Rough figures, taken from calculations and perturbed at random

{"compound": "monoclinic HfO2", "space_group": "P21/c", "system": "complex of the Lu_Hf substitutional defect and the La-on-Hf substitution at nearest-neighbour separation", "method": "approximate HSE06", "remark": "the host may rearrange around La_Hf–Lu_Hf(+1); the host may rearrange around La_Hf–Lu_Hf(0)", "ε(+1/0) − E_V [eV]": 0.47}